Rough figures, taken from calculations and perturbed at random

Crystal & Symmetry & Case & Functional & Remark & Result \\
\hline
gallium arsenide & - & copper–zinc defect pair ($\mathrm{Cu_{Ga}}$–$\mathrm{Zn_{Ga}}$) & approximate HSE06 & - & E$_{c}$ − ε(−1/−2) 1.22 eV \\
monoclinic gallium oxide & - & zinc–lithium defect pair ($\mathrm{Zn_{Ga}}$–$\mathrm{Li_{i}}$) & approximate HSE06 & - & E$_{c}$ − ε(+2/+1) 3.67 eV \\
alpha-quartz SiO2 & P3221 & S on O's site next to S on O's site & approximate HSE06 & - & E$_{c}$ − ε(+1/0) 5.81 eV \\
HfO2 & Pca21 & Mg on Hf's site next to a vacancy of O & approximate HSE06 & - & E$_{c}$ − ε(−2/−4) 0.39 eV \\
α-alumina & - & carbon–vacancy defect pair ($\mathrm{C_{Al}}$–$\mathrm{v_{Al}}$) & approximate HSE06 & - & E$_{c}$ − ε(+2/+1) 7.97 eV \\
quartz-type germanium dioxide & - & substitutional nitrogen on the oxygen site & approximate HSE06 & the host may rearrange around N_O(+2) & E$_{c}$ − ε(+2/+1) 4.97 eV \\
silicon & - & substitutional platinum dopant & approximate HSE06 & - & E$_{c}$ − ε(+1/0) 0.94 eV \\
baddeleyite (zirconia) & - & germanium–lanthanum defect pair ($\mathrm{Ge_{Zr}}$–$\mathrm{La_{Zr}}$) & approximate HSE06 & - & E$_{c}$ − ε(0/−1) 4.34 eV \\
cubic yttrium oxide & - & substitutional hafnium on the yttrium site & approximate HSE06 & - & E$_{c}$ − ε(0/−1) -0.1 eV \\
2H-molybdenum disulfide & - & phosphorus–titanium defect pair ($\mathrm{P_{S}}$–$\mathrm{Ti_{Mo}}$) & approximate HSE06 & - & E$_{c}$ − ε(−1/−2) 0.65 eV \\
h-boron nitride & P6$_{3}$/mmc & magnesium–silicon defect pair ($\mathrm{Mg_{B}}$–$\mathrm{Si_{B}}$) & approximate HSE06 & - & E$_{c}$ − ε(+1/0) 4.03 eV \\
rutile SnO2 & P42/mnm & Zn on Sn's site & approximate HSE06 & - & E$_{c}$ − ε(+1/0) 2.48 eV \\
HZO & Pc & scandium–titanium defect pair ($\mathrm{Sc_{Hf}}$–$\mathrm{Ti_{Hf}}$), ordered mixed crystal & approximate HSE06 & the host may rearrange around Sc_Hf–Ti_Hf(+1); the host may rearrange around Sc_Hf–Ti_Hf(+2) & E$_{c}$ − ε(+2/+1) 4.91 eV \\
rhombohedral lanthanum aluminate & - & strontium–vacancy defect pair ($\mathrm{Sr_{La}}$–$\mathrm{v_{La}}$) & approximate HSE06 & Sr_La–v_La(+1) has rearranged away from the named sites; the host may rearrange around Sr_La–v_La(+1); a lower state of Sr_La–v_La(+1) may be missing; Sr_La–v_La(0) has rearranged away from the named sites; the host may rearrange around Sr_La–v_La(0) & E$_{c}$ − ε(+1/0) 5.07 eV \\
MgO & Fm-3m & B on Mg's site next to a vacancy of Mg & approximate HSE06 & - & E$_{c}$ − ε(+2/+1) 6.41 eV \\